Approximate values from a learned model (not first-principles results):

compound, space group, system, theory, remark, result
TaNi2Ga on ZnO(0001), -, -, ML-r2SCAN with HSE06 band edges, this method failed a lab check, electron barrier -0.74 eV
CsRbPbBr4, I4mm, -, ML-HSE06, -, estimated band gap 2.73 eV
SrGaTaO5, C2/c, Mn-on-Ta substitution (Mn(Ta)), ML-r2SCAN with HSE06 band edges, further charges may be stable, transition level above valence band (0/-1) 1.26 eV
"junction between β-Al0.5In0.25Ga1.25O3 and β-AlInxGa1−xO3 (x = 0.25), pseudomorphic on β-Al0.25Ga1.75O3(010)", -, -, an ML model of a dielectric-dependent hybrid + SOC, this method failed a lab check, electron barrier from the first layer into the second 0.40 eV
CaCuPdF6, P42nm, "(110) slab, from the bulk band edges", ML-HSE06, -, ionization energy 8.15 eV
crystalline LaTaN2 on an a-Al2O3 substrate, -, -, ML-r2SCAN, a learned potential made the glass, unrelaxed work of separation 1.72 J/m²
a-Hf0.7Nb0.3O1.56N0.39 deposited on monolayer MoSe2, -, -, ML-r2SCAN with hybrid band edges, a learned potential made the glass; this method failed a lab check, electron barrier 0.72 eV
Mo3Ga(100) [Pm-3n]/InGaP2(001) [P-4m2] [zincblende (100)] stack, -, -, ML-r2SCAN+rVV10 with HSE06 band edges, this method failed a lab check, electron barrier 0.96 eV